Compound; Space group; Theory; Shear modulus [GPa]
RhBa4; Cmmm, no. 65; ML-r2SCAN+rVV10; 6
MnLaCa5As5; P31m, no. 157; ML-DFT (r2SCAN); 28
Mo20NiCu3Sc6Zr2; Cm, no. 8; ML-DFT (r2SCAN); 65
V7RuSc8O32; C2, no. 5; ML-DFT (r2SCAN); 53
Au2NF3; P42/mnm, no. 136; ML-r2SCAN+U; 10
Ta2PtGa3; P63/mmc; ML-DFT (r2SCAN); 99
Cu28B3Ge5; Cm; ML-DFT (r2SCAN); 50
Zn3Ni4P14Ir18; Pm; ML-DFT (r2SCAN); 78
TiTa2Se2S4; Pmm2, no. 25; ML-DFT (r2SCAN); 22
AlPd5Mn; P4/mmm, no. 123; ML-DFT (r2SCAN); 53
Hf2Sc2N; P-3m1, no. 164; ML-DFT (r2SCAN); 58
Au4Al3Ti7Mg3Th2; P2/m, no. 10; ML-DFT (r2SCAN); 51